# Learned estimates of DFT results for materials that may not exist (not simulated directly)

Calculations on Ta₅Ga₃B [P6₃/mcm, No. 193] with ML-r2SCAN meta-GGA yield a Drude plasma frequency of 3.04 eV.